Properties predicted by machine learning for materials that may not exist

Formula  Space group  Method  Phonon free energy at 100 K [meV/atom]
MnSr₄O₆  R3̄c  ML-r²SCAN+U  51.2
CdMgTe₂  Pna2₁  ML-r²SCAN+rVV10  15.2
MnLa₂Ca₂O₇  P1̄  ML-r2SCAN  55.7
potassium plumbate  Pnma  ML-r2SCAN  39.2
ZrSnTeS3  Pmn21  ML-r²SCAN+rVV10  26.3
lanthanum fluoride  P6₃/m  ML-r²SCAN+rVV10  42.0
Cu₂TiCs₃Fr₂Cl₁₁  Pc  ML-r²SCAN+rVV10  14.1
GeH₂TeO₂F₄  Pmn2₁  ML-r2SCAN  105.3
KAsO3  P-1  ML-r2SCAN  63.1
silver tellurate  Fddd  ML-r2SCAN  44.6
CuPF₇  Imma  ML-r2SCAN  67.9
potassium tetrasulfide  Cmce  ML-r²SCAN+rVV10  26.9
NbYMg₂O₆  R3  ML-r²SCAN+U  67.5
C6H9BrN4O  P-1  ML-r2SCAN  203.3
LaLi₂NaAs₂  P3̄m1  ML-r2SCAN  32.7
copper cadmium germanium sulfide  Pmn2₁  ML-r2SCAN  32.5